Estimated by a model fitted to DFT

Calculations on Cmcm LaRh(001) on Fd-3m Si(111) with estimated r²SCAN+rVV10 (remark: this method failed a lab check: work of separation) yield an interfacial work of separation of 2.7 J/m2. Calculations on a film of delafossite PtCoO2 (0001) on body-centered cubic Na (110) with estimated r²SCAN+rVV10 yield an interfacial work of separation of 3.5 J/m2.